Crystal & Method & Remark & Unrelaxed work of separation [J/m²] \\
\hline
a-ZrO$_{2}$ with a crystalline Hf$_{3}$TaN$_{4}$ metal gate, with 7 O/nm² at the interface & ML-r2SCAN & a learned potential made the glass & 5.40 \\
Ag3Tl on amorphous HfO2 with 2 O/nm² between them & ML-r2SCAN & a learned potential made the glass & 1.72 \\
a-Al$_{2}$O$_{3}$ with an Os$_{3}$Cr metal gate & ML-r2SCAN & a learned potential made the glass & 1.93 \\
W3Mn on amorphous HfO2 & ML-r2SCAN & a learned potential made the glass & 2.99 \\
a-ZrO$_{2}$ with a largely disordered LaZr metal gate & ML-r2SCAN & a learned potential made the glass & 4.20 \\
a-ZrO$_{2}$ with a Ta$_{3}$Tl metal gate & ML-r2SCAN & a learned potential made the glass & 1.52 \\
a-HfSiO$_{4}$ with a crystalline Cu$_{3}$In metal gate & ML-r2SCAN & a learned potential made the glass & 0.29 \\
Be3Mo on amorphous HfO2 with 2 O/nm² between them & ML-r2SCAN & a learned potential made the glass & 3.45 \\
a-Al$_{2}$O$_{3}$ with an AuCd metal gate & ML-r2SCAN & a learned potential made the glass & 0.67 \\
Nb3Pb on amorphous HfO2 & ML-r2SCAN & a learned potential made the glass & 1.03 \\
a-ZrO$_{2}$ with a crystalline Pd$_{3}$WN$_{4}$ metal gate & ML-r2SCAN & a learned potential made the glass & 1.79 \\
a-ZrO$_{2}$ with a MgNi metal gate, with 4.5 O/nm² at the interface & ML-r2SCAN & a learned potential made the glass & 3.58 \\
a-ZrO$_{2}$ with a crystalline Ta$_{3}$NbW$_{4}$ metal gate, with 7 O/nm² at the interface & ML-r2SCAN & a learned potential made the glass & 3.08 \\
Pb3W on amorphous ZrO2 & ML-r2SCAN & a learned potential made the glass & 0.32 \\
a-HfO$_{2}$ with an Al$_{3}$Ti metal gate, with 2 O/nm² at the interface & ML-r2SCAN & a learned potential made the glass & 2.56 \\
a-SiO$_{2}$ with a Hf$_{3}$Ta metal gate & ML-r2SCAN & a learned potential made the glass & 3.39 \\
Ta3Ca on amorphous HfO2 & ML-r2SCAN & a learned potential made the glass & 2.67 \\
a-SiO$_{2}$ with a crystalline Mo$_{3}$TaN$_{4}$ metal gate & ML-r2SCAN & a learned potential made the glass & 0.95 \\
a-Al$_{2}$O$_{3}$ with a ZrRh metal gate, with 4.5 O/nm² at the interface & ML-r2SCAN & a learned potential made the glass & 3.19 \\
a-Al$_{2}$O$_{3}$ with a Mn$_{3}$Ga metal gate & ML-r2SCAN & a learned potential made the glass & 0.95 \\
a-ZrO$_{2}$ with a PbRu metal gate & ML-r2SCAN & a learned potential made the glass & 0.16 \\
a-ZrO$_{2}$ with a crystalline HfZrN$_{2}$ metal gate & ML-r2SCAN & a learned potential made the glass & 2.41 \\
a-HfO$_{2}$ with a crystalline Zn metal gate, with 4.5 O/nm² at the interface & ML-r2SCAN & a learned potential made the glass & 2.79 \\
La3Ba on amorphous ZrO2 & ML-r2SCAN & a learned potential made the glass & 3.41 \\
a-Al$_{2}$O$_{3}$ with a Mg$_{3}$Si metal gate, with 7 O/nm² at the interface & ML-r2SCAN & a learned potential made the glass & 2.96 \\
a-Al$_{2}$O$_{3}$ with a Sc$_{3}$Tl metal gate & ML-r2SCAN & a learned potential made the glass & 3.24 \\
a-ZrO$_{2}$ with a Nb$_{3}$Au metal gate & ML-r2SCAN & a learned potential made the glass & 2.57 \\
a-SiO$_{2}$ with a Zr$_{3}$Au metal gate & ML-r2SCAN & a learned potential made the glass & 2.26 \\
crystalline La3NbN4 on amorphous Al2O3 & ML-r2SCAN & a learned potential made the glass & 2.22 \\
a-Al$_{2}$O$_{3}$ with a Pt$_{3}$V metal gate & ML-r2SCAN & a learned potential made the glass & 1.60 \\
a-Al$_{2}$O$_{3}$ with a Nb$_{3}$Pd metal gate & ML-r2SCAN & a learned potential made the glass & 2.19 \\
a-HfO$_{2}$ with a BeLa metal gate & ML-r2SCAN & a learned potential made the glass & 3.00 \\